ML-r²SCAN with hybrid band edges predicts that amorphous Nb0.7Mg0.3O2.05 on GaN (remark: a learned potential made the glass; this method failed a lab check) has an electron barrier of 1.0 eV.